Predictions of a model fitted to DFT.

According to ML-r2SCAN, Sr3CdO4 [Pm-3m, No. 221] has a bulk modulus of 102 GPa.
According to ML-r²SCAN with HSE06 band edges, Sb at the Sn position in Sn3N4 [Fd-3m, No. 227] (remark: further charges may be stable) has a donor level (+1/0) above Ev of 1.59 eV.
At the ML-HSE06 + spin-orbit coupling level, Ga0.75Al0.25Sb/In0.0625Al0.1875Ga0.75Sb, strained to InAs (001) (remark: this method failed a lab check) shows a hole barrier from Al0.25Ga0.75Sb into In0.0625Al0.1875Ga0.75Sb of -0.06 eV.
At the ML-r²SCAN+rVV10 level, bilayer Ta2PdTe6 (remark: this method failed a lab check) shows a work of separation of 0.352 J m-2.
According to ML-r2SCAN, LaPdPtGa2 [P4/nmm, No. 129] has an ωp of 4.27 eV.
At the ML-r2SCAN level, Zn3In24GaPd3Rh [P4/mmm, No. 123] shows a shear modulus G of 15.9 GPa.
According to ML-r²SCAN+rVV10, TaMoN(001) deposited on SnO2(100) (remark: this method failed a lab check) has a work of separation of 2.20 J m-2.
According to ML-r²SCAN with HSE06 band edges, N vacancy in LaN [P63mc] (in the growth that favours it most) (remark: further charges may be stable) has a defect formation energy at mid-gap of -0.42 eV.
According to an ML model of a dielectric-dependent hybrid + spin-orbit coupling, PbSn0.25Hf0.75O3/BaSn0.5Hf0.5O3, strained to Ba0.5Pb0.5Hf0.5Ti0.5O3 (001) (remark: this method failed a lab check) has an electron barrier from PbHf0.75Sn0.25O3 into BaHf0.5Sn0.5O3 of 2.31 eV.
According to ML-r²SCAN+rVV10 with HSE06 band edges, Fm-3m Ir(110) on Cmcm CaPtO3(110) (remark: this method failed a lab check) has an n-type Schottky barrier height of 2.12 eV.
At the ML-r2SCAN level, ZrSb2O7 [C2/c] shows an ion-clamped dielectric constant of 4.31.
According to ML-r²SCAN+rVV10, a-Te0.8Nb0.2 (remark: a learned potential made the glass) has a formation energy E_f of -0.13 eV per atom.
At the ML-HSE06 level, BiGeSbO6 [P312, No. 149] shows an ion-clamped dielectric constant of 4.34.
At the ML-r2SCAN level, Cu25Si9W66 metallic glass (remark: a learned potential made the glass) shows a formation energy E_f of 0.35 eV per atom.
At the ML-r²SCAN+rVV10 level, KInMgCl6 [P-31c, No. 163] shows an effective mass of a hole (m*h) of 12.1 mₑ.
According to ML-r2SCAN, Li2Si2O5 [Imm2, No. 44] has a bulk modulus of 72 GPa.
At the ML-r²SCAN+D3 level, a-As4Ga17Se75Si4 (remark: a learned potential made the glass) shows a predicted E_gap (excl. tail states) of 1.41 eV.
At the ML-r²SCAN with HSE06 band edges level, a GdB6/Si(110) Schottky contact (remark: this method failed a lab check; 4f levels left out) shows an n-type Schottky barrier height of 0.41 eV.
According to ML-r2SCAN, CsLiGa2H8 [R-3, No. 148] has an effective mass of a hole (m*h) of 2.89 mₑ.
According to ML-r²SCAN, quasi-harmonic to first order, Y2Ge [Pmma, No. 51] has a r²SCAN orientation-averaged coefficient of linear thermal expansion at 300 K of 10.9 ×10⁻⁶ K⁻¹.
According to ML-r²SCAN+rVV10, HoHg(110) deposited on NiSi(111) (remark: this method failed a lab check) has a work of separation of 3.06 J m-2.
At the ML-r2SCAN level, a V3Pd/3C-SiC(001) Schottky contact shows an interface energy E_int of 1.73 J m-2.
According to ML-r²SCAN+rVV10, La4SnTe3 [Pm-3m] has a formation enthalpy of -1.68 eV per atom.
According to ML-r2SCAN, a BaPt5(10-10) slab [P6/mmm, No. 191] has a r²SCAN adsorption energy of H of -0.80 eV.